Learned estimates of DFT results for possibly hypothetical materials

the Sc₃InN(100) (Pm3̄m)/TaRuSb(100) (F4̄3m) interface was studied in ML-r2SCAN+rVV10 (remark: this method failed a lab check), where its separation work equals 2.87 J/m^2. Within ML-r2SCAN+rVV10, the Ti₃SiC₂(0001) (P6₃/mmc)/InN(101̄0) (P6₃mc) interface (remark: this method failed a lab check) is found to have a separation work of 4.21 J/m^2. the Ba₂CaWO₆(101) (I4/m)/Ca₄As₂O(001) (I4/mmm) interface was studied in ML-r2SCAN+rVV10 (remark: this method failed a lab check), where its separation work equals 1.19 J/m^2. Within ML-r2SCAN+rVV10, the SnO₂(100) (P4₂/mnm)/IrO₂(100) (P4₂/mnm) interface (remark: this method failed a lab check) is found to have a separation work of 3.43 J/m^2. the ZnSiO₃(100) (C2/c)/VH₂(111) (Fm3̄m) interface was studied in ML-r2SCAN+rVV10 (remark: this method failed a lab check), where its separation work equals 1.14 J/m^2. the Rh(111) (Fm3̄m)/TiN(100) (Fm3̄m) interface was studied in ML-r2SCAN+rVV10 (remark: this method failed a lab check), where its separation work equals 2.91 J/m^2. Within ML-r2SCAN+rVV10, the TiAl₃(112) (I4/mmm)/Cu(100) (Fm3̄m) interface, lattice match 3 (remark: this method failed a lab check) is found to have a separation work of 3.30 J/m^2. Within ML-r2SCAN+rVV10, P41212 MgAs4(100) on Pbca PdS2(001) (remark: this method failed a lab check) is found to have a separation work of 0.36 J/m^2. the YMg(110) (Pm3̄m)/Dy₂O₂Te(102) (I4/mmm) interface was studied in ML-r2SCAN+rVV10 (remark: this method failed a lab check), where its separation work equals 1.29 J/m^2. the Nb₄O₅(101) (P4₂/nmc)/ZnS(110) (F4̄3m) interface was studied in ML-r2SCAN+rVV10 (remark: this method failed a lab check), where its separation work equals 1.19 J/m^2. Within ML-r2SCAN+rVV10, the BiSe₂(100) (C2/m)/Ag₂BaS₂(0001) (P3̄m1) interface (remark: this method failed a lab check) is found to have a separation work of 0.67 J/m^2. Within ML-r2SCAN+rVV10, the Pt(110) (Fm3̄m)/TaAs₂(201̄) (C2/m) interface (remark: this method failed a lab check) is found to have a separation work of 3.39 J/m^2. the Ca₂Ge(100) (Pnma)/GeTe(112̄0) (R3m) interface was studied in ML-r2SCAN+rVV10 (remark: this method failed a lab check), where its separation work equals 1.37 J/m^2. Within ML-r2SCAN+rVV10, the ZrSi₂(001) (Cmcm)/GaAs(100) (F4̄3m) interface (remark: this method failed a lab check) is found to have a separation work of 1.60 J/m^2. Within ML-r2SCAN+rVV10, the HoTe(100) (Fm3̄m)/YH₂(111) (Fm3̄m) interface (remark: this method failed a lab check) is found to have a separation work of 0.92 J/m^2. Within ML-r2SCAN+rVV10, Pm-3m LaPd3(111) on Pnnm FeP2(001) (remark: this method failed a lab check) is found to have a separation work of 2.82 J/m^2. Within ML-r2SCAN+rVV10, the Mg(0001) (P6₃/mmc)/Bi₂OS₂(001) (P4/nmm) interface (remark: this method failed a lab check) is found to have a separation work of 0.85 J/m^2. Within ML-r2SCAN+rVV10, P41212 Ti5Si4(101) on P4/nmm LaOF(100), fit 3 (remark: this method failed a lab check) is found to have a separation work of 1.41 J/m^2. the Hf₅Si₃(101̄0) (P6₃/mcm)/InP(100) (F4̄3m) interface was studied in ML-r2SCAN+rVV10 (remark: this method failed a lab check), where its separation work equals 3.22 J/m^2. Fm-3m VH2(110) on Fm-3m NdSb(100) was studied in ML-r2SCAN+rVV10 (remark: this method failed a lab check), where its separation work equals 1.44 J/m^2. Within ML-r2SCAN+rVV10, the CsPbBr₃(110) (Pm3̄m)/Ge(110) (Fd3̄m) interface (remark: this method failed a lab check) is found to have a separation work of 0.61 J/m^2. Within ML-r2SCAN+rVV10, the MgAl₂O₄(100) (Fd3̄m)/Cs₂O(101̄4) (R3̄m) interface, lattice match 3 (remark: this method failed a lab check) is found to have a separation work of 1.35 J/m^2. Within ML-r2SCAN+rVV10, the Zr₂Ni(101) (I4/mcm)/Cu(111) (Fm3̄m) interface (remark: this method failed a lab check) is found to have a separation work of 3.40 J/m^2. the MoB(001) (I4₁/amd)/KErS₂(101̄4) (R3̄m) interface was studied in ML-r2SCAN+rVV10 (remark: this method failed a lab check), where its separation work equals 1.06 J/m^2. Within ML-r2SCAN+rVV10, the Mg₂Ge(111) (Fm3̄m)/SrBi₂Ta₂O₉(100) (Cmc2₁) interface (remark: this method failed a lab check) is found to have a separation work of 1.48 J/m^2. the BaO(100) (Fm3̄m)/PdV₂O₆(010) (Pmna) interface was studied in ML-r2SCAN+rVV10 (remark: this method failed a lab check), where its separation work equals 0.85 J/m^2. the VIr₃(111) (Pm3̄m)/NaBr(100) (Fm3̄m) interface, lattice match 2 was studied in ML-r2SCAN+rVV10 (remark: this method failed a lab check), where its separation work equals 0.58 J/m^2. Within ML-r2SCAN+rVV10, the MnIr(110) (P4/mmm)/LuNbO₄(010) (C2/c) interface (remark: this method failed a lab check) is found to have a separation work of 1.33 J/m^2. Within ML-r2SCAN+rVV10, the ZnSnAs₂(110) (I4̄2d)/CdP₂(100) (Pna2₁) interface (remark: this method failed a lab check) is found to have a separation work of 0.78 J/m^2. Within ML-r2SCAN+rVV10, the La₂SiO₅(101̄) (P2₁/c)/Mg₂Ge(111) (Fm3̄m) interface (remark: this method failed a lab check) is found to have a separation work of 0.94 J/m^2. R-3c TeO3(11-20) on P63mc CdSe(10-10) was studied in ML-r2SCAN+rVV10 (remark: this method failed a lab check), where its separation work equals 1.19 J/m^2. the BeP₂(111̄) (C2/c)/MoTe₂(0001) (P6₃/mmc) interface was studied in ML-r2SCAN+rVV10 (remark: this method failed a lab check), where its separation work equals 0.36 J/m^2.